monolayer antimonene on Cr(100) by ML-r²SCAN+rVV10 → unrelaxed work of separation W_sep 4.06 J m⁻²
Y6CoS2 (space group Amm2) by ML-r²SCAN+rVV10 → unscreened plasma frequency 1.64 eV
Ca3PtIn3Ge2 (space group P-62m) by ML-DFT (r2SCAN) → modulus of elasticity in shear 45.1 GPa
Zn4InFe8Au3 (space group I-4m2) by ML-DFT (PBEsol) → electrical resistivity at 300 K 15.4 μΩ-cm